Estimated by a model fitted to DFT

cubic Fe(110) on hexagonal V2AlC(0001)
functional: ML-estimated r2SCAN+rVV10
work of separation: 5.5 J/m²

film of Ce(111) on MgTiO3(0001)
functional: ML-estimated r2SCAN+rVV10
remark: this method failed a lab check: a work of adhesion's change between two substrates
work of separation: 1.7 J/m²

cubic YNiBi(110) on monoclinic ZrS3(001)
functional: ML-estimated r2SCAN+rVV10
work of separation: 1.1 J/m²

cubic CdTe(110) on tetragonal ZnGeAs2(110)
functional: ML-estimated r2SCAN+rVV10
work of separation: 0.5 J/m²